Values estimated by a neural network for real and hypothetical materials

ML-r²SCAN+rVV10 shifted to the HSE06 gap predicts that C9H10NO9Y (P-1, no. 2) has a photon energy hν at the 1 per micron onset of direct absorption of 3.85 eV.
ML-r²SCAN+rVV10 shifted to the HSE06 gap predicts that HInSnSr (P3m1, no. 156) has a photon energy hν at the 1 per micron onset of direct absorption of 1.23 eV.
ML-r²SCAN shifted to the HSE06 gap gives CaLa2O6Zr (R3, no. 146) a photon energy hν at the 1 per micron onset of direct absorption of 6.12 eV.
ML-r²SCAN+U shifted to the HSE06 gap predicts that CsO6UZn (P2_1/c, no. 14) has a photon energy hν at the 1 per micron onset of direct absorption of 3.92 eV.
ML-r²SCAN+rVV10 shifted to the HSE06 gap predicts that barium calcium tungstate (P4/mmm, no. 123) has a photon energy hν at the 1 per micron onset of direct absorption of 4.14 eV.
ML-r²SCAN shifted to the HSE06 gap predicts that Al5BiP4 (I-4, no. 82) has a photon energy hν at the 1 per micron onset of direct absorption of 2.59 eV.
ML-r²SCAN+rVV10 shifted to the HSE06 gap gives Fe10H16ClN3O3 (P-1) a photon energy hν at the 1 per micron onset of direct absorption of 2.11 eV.
ML-r²SCAN+rVV10 shifted to the HSE06 gap predicts that Ca2Cl7Cs2K (C2/m, no. 12) has a photon energy hν at the 1 per micron onset of direct absorption of 6.73 eV.
ML-r²SCAN+rVV10 shifted to the HSE06 gap gives InSe3YZn (Pnma, no. 62) a photon energy hν at the 1 per micron onset of direct absorption of 2.22 eV.
ML-r²SCAN+rVV10 shifted to the HSE06 gap gives C2H6S2 (P2_1/c, no. 14) a photon energy hν at the 1 per micron onset of direct absorption of 5.03 eV.
ML-r²SCAN shifted to the HSE06 gap gives BaIn2O9Sb2 (I4/mmm, no. 139) a photon energy hν at the 1 per micron onset of direct absorption of 3.45 eV.
ML-r²SCAN+rVV10 shifted to the HSE06 gap predicts that AuI9RbRh (P-3m1, no. 164) has a photon energy hν at the 1 per micron onset of direct absorption of 1.37 eV.
ML-r²SCAN shifted to the HSE06 gap with spin–orbit coupling predicts that ordered Rb0.8Cs0.2Cl (Immm, no. 71) has a photon energy hν at the 1 per micron onset of direct absorption of 6.10 eV.
ML-r²SCAN shifted to the HSE06 gap with spin–orbit coupling gives CeO5Se (C2/c, no. 15) a photon energy hν at the 1 per micron onset of direct absorption of 3.39 eV.
ML-r²SCAN+rVV10 shifted to the HSE06 gap predicts that ordered Zn0.25Cd0.75Te (Pmn2_1, no. 31) has a photon energy hν at the 1 per micron onset of direct absorption of 1.78 eV.
ML-r²SCAN shifted to the HSE06 gap predicts that Al3CeGaO7 (Cmme, no. 67) has a photon energy hν at the 1 per micron onset of direct absorption of 2.12 eV.